Surrogate-model predictions

Fd-3m LiGa(111) on Im-3m V(110) by estimated r2SCAN+rVV10 → work of separation 2.6 J/m²
Fm-3m LiH(100) on P4/nmm BiOBr(001) by estimated r2SCAN+rVV10 → work of separation 0.4 J/m²
cubic K₂SiF₆(110) covered by monoclinic Cu₂SiSe₃(010) by estimated r2SCAN+rVV10 → work of separation 0.3 J/m²
tetragonal ZnGeP₂(101) covered by scheelite-type CaZnF₄(101) by estimated r2SCAN+rVV10 → work of separation 0.9 J/m²
antiperovskite K₃OI(100) covered by orthorhombic Ni₂Ge(100) by estimated r2SCAN+rVV10 (remark: this method failed a lab check: work of separation) → work of separation 1.6 J/m²
hexagonal Sr(0001) covered by bcc Ta(110) by estimated r2SCAN+rVV10 → work of separation 1.9 J/m²
orthorhombic ThSe₂(001) covered by hexagonal C(0001) by estimated r2SCAN+rVV10 (remark: this method failed a lab check: work of separation) → work of separation 0.3 J/m²
perovskite GdScO₃(100) covered by cubic Sc₃InN(110) by estimated r2SCAN+rVV10 (remark: this method failed a lab check: work of separation) → work of separation 1.9 J/m²
orthorhombic Ca₂SnO₄(010) covered by cubic ZrOS(110) by estimated r2SCAN+rVV10 → work of separation 1.9 J/m²
cubic ErAuSn(110) covered by cubic LaSb(100) by estimated r2SCAN+rVV10 (remark: this method failed a lab check: work of separation) → work of separation 1.6 J/m²
trigonal Ac₂O₃(011̄1) covered by fcc Cu(110) by estimated r2SCAN+rVV10 (remark: this method failed a lab check: work of separation) → work of separation 1.2 J/m²
Al₃Sc(111) on LiAlO₂(100) by estimated r2SCAN+rVV10 (remark: this method failed a lab check: a work of adhesion's change between two substrates) → work of separation 0.8 J/m²
hexagonal Pt₂B(101̄0) covered by hexagonal Tm(0001) by estimated r2SCAN+rVV10 → work of separation 4.6 J/m²
hexagonal GaN(112̄0) covered by orthorhombic Bi₂TeO₆(010) by estimated r2SCAN+rVV10 → work of separation 2.8 J/m²
hexagonal YGa₂(0001) covered by cubic Mo₃Ga(100) by estimated r2SCAN+rVV10 → work of separation 3.4 J/m²
bcc Nb(110) covered by hexagonal PtSn(101̄1) by estimated r2SCAN+rVV10 → work of separation 3.5 J/m²
tetragonal TaMoN(001) covered by A15 Cr₃Si(110) by estimated r2SCAN+rVV10 → work of separation 3.3 J/m²
orthorhombic CaH₂(001) covered by hexagonal NiAs(101̄1) by estimated r2SCAN+rVV10 (remark: this method failed a lab check: work of separation) → work of separation 1.7 J/m²
I41/amd HfSiO4(110) on P3121 Te(10-10) by estimated r2SCAN+rVV10 → work of separation 0.3 J/m²
tetragonal Ta₅Ge₃(110) covered by cubic Nb₃Sn(100) by estimated r2SCAN+rVV10 → work of separation 4 J/m²
hexagonal VB₂(101̄2) covered by tetragonal MnPd(110) by estimated r2SCAN+rVV10 → work of separation 3.7 J/m²
Zn(0001) on Ti-ended CaTiO3(010) (orthorhombic perovskite structure) by estimated r2SCAN+rVV10 (remark: this method failed a lab check: a work of adhesion's change between two substrates) → work of separation 0.7 J/m²
D0a TaNi₃(100) covered by fcc Al(111) by estimated r2SCAN+rVV10 → work of separation 3.9 J/m²
B20 PdGa(100) covered by orthorhombic SrNbO₃(010) by estimated r2SCAN+rVV10 → work of separation 1.9 J/m²
fcc Al(100) covered by hexagonal WC(112̄0) by estimated r2SCAN+rVV10 → work of separation 3.7 J/m²
cubic GaSb(110) covered by B2 TbMg(110) by estimated r2SCAN+rVV10 (remark: this method failed a lab check: work of separation) → work of separation 1.7 J/m²
fcc Ag(110) covered by cubic SrHg(110) by estimated r2SCAN+rVV10 → work of separation 1.8 J/m²
orthorhombic LaYO₃(100) covered by cubic Mo₃Ge(110) by estimated r2SCAN+rVV10 (remark: this method failed a lab check: work of separation) → work of separation 2.3 J/m²
orthorhombic PtSi(101) covered by hexagonal Zr₅Si₃(101̄0) by estimated r2SCAN+rVV10 → work of separation 3.8 J/m²
I41md TaP(001) on R-3m MgAl2Se4(0001) by estimated r2SCAN+rVV10 (remark: this method failed a lab check: work of separation) → work of separation 1.6 J/m²
hexagonal Co(101̄1) covered by orthorhombic Ti₉Se₂(010) by estimated r2SCAN+rVV10 → work of separation 3.3 J/m²
rhombohedral NaHoS₂(0001) covered by trigonal Co₂AlSi₂(011̄1) by estimated r2SCAN+rVV10 (remark: this method failed a lab check: work of separation) → work of separation 0.4 J/m²